Surrogate-model predictions

{"compound": "Cmcm NbB(010) on Fm-3m Ir(110)", "method": "ML-r2SCAN+rVV10", "ideal work of separation [J/m²]": 5.7}
{"compound": "Co(0001) on MoN-ended MoN(11−20) (δ-MoN structure)", "method": "ML-r2SCAN+rVV10", "remark": "this method has passed no lab check, and failed one on pairs that react", "ideal work of separation [J/m²]": 3.5}